Estimates for ideal, clean interfaces

Crystal, Functional, Remark, Work per unit area to separate the interface into two free surfaces [J/m2]
hexagonal Sr(10-11) grown on rhombohedral RbTbS2(10-14), ML-r²SCAN+rVV10, this method failed a lab check: work of separation, 0.89
face-centered cubic Pt(111) grown on CsCl-type HoRh(100), ML-r²SCAN+rVV10, -, 4.5
F-43m BN(100) on Pnma SrSnO3(010), ML-r²SCAN+rVV10, -, 3.13
W5Si3-type V5Si3(110) grown on rhombohedral SrNiF6(10-10), ML-r²SCAN+rVV10, this method failed a lab check: work of separation, 4.01